- Ag3VO4 [P-43n], Ag vacancy migration, ion charge: 1, path: the easiest: ML-HSE06 on a learned potential's paths diffusion energy barrier 0.07 eV
- MgSiAs2 [I-42d]: ML-r²SCAN direction-averaged coefficient of linear thermal expansion (CLTE) at 300 K 5.0 ppm/K
- SCuF6 [P-31c]: ML-r²SCAN modulus of rigidity 17.9 GPa
- V2PdPt3 [Cmmm]: ML-r²SCAN formation energy per atom -0.53 eV/atom